Surrogate-model predictions

tetragonal CoGa3 (111) on a H-phase Ti2AlN (0001) substrate; ML-predicted r²SCAN+rVV10; work of separation: 4 J/m²
monoclinic bismuth vanadate (010) on a cubic potassium hexachlorostannate (100) substrate; ML-predicted r²SCAN+rVV10; work of separation: 0.3 J/m²
Fm-3m Co2MnSn(110) on P63/mmc Zr(0001); ML-predicted r²SCAN+rVV10; work of separation: 3.9 J/m²
cubic cesium fluoride (100) on a tetragonal Cu2ZnSiTe4 (001) substrate; ML-predicted r²SCAN+rVV10; work of separation: 0.4 J/m²
Cd(0001) on LaAlO3(11−20) (rhombohedral perovskite structure); ML-predicted r²SCAN+rVV10 (remark: this method failed a lab check: a work of adhesion's change between two substrates); work of separation: 0.6 J/m²
cubic FeNi3 (111) on a high-temperature hexagonal barium aluminate (0001) substrate; ML-predicted r²SCAN+rVV10 (remark: this method failed a lab check: work of separation); work of separation: 1.7 J/m²
trigonal CaCd2As2 (0001) on a cubic aluminum phosphide (110) substrate; ML-predicted r²SCAN+rVV10; work of separation: 0.8 J/m²
P-6m2 WC(10-10) on R-3m NaRhO2(10-14); ML-predicted r²SCAN+rVV10 (remark: this method failed a lab check: work of separation); work of separation: 2.1 J/m²
orthorhombic CaAg (001) on a tetragonal zinc tin arsenide (110) substrate; ML-predicted r²SCAN+rVV10 (remark: this method failed a lab check: work of separation); work of separation: 1.6 J/m²
zirconium (0001) deposited on hafnium carbide (110) (rock salt type); ML-predicted r²SCAN+rVV10 (remark: this method has passed no lab check, and failed one on pairs that react); work of separation: 4.8 J/m²
NiAl(110) on CoSi(110) (FeSi structure); ML-predicted r²SCAN+rVV10 (remark: this method has passed no lab check, and failed one on pairs that react); work of separation: 2.8 J/m²
hexagonal cadmium (0001) on a palmierite-type barium orthovanadate (0001) substrate; ML-predicted r²SCAN+rVV10 (remark: this method failed a lab check: work of separation); work of separation: 0.5 J/m²